ML-r2SCAN predicts that Sn2SeS [Pmc21] has an estimated direct gap Eg^dir of 1.3 eV.